Estimates for ideal, clean interfaces

According to surrogate r2SCAN+rVV10, a hexagonal NbSe2(0001)/trigonal Te(10-10) junction (remark: this method failed a lab check: work of separation) has a W_sep of 0.35 J/m2. At the surrogate r2SCAN+rVV10 level, a hexagonal TaSi2(10-11)/cubic BaTe(100) junction (remark: this method failed a lab check: work of separation) shows a W_sep of 0.67 J/m2.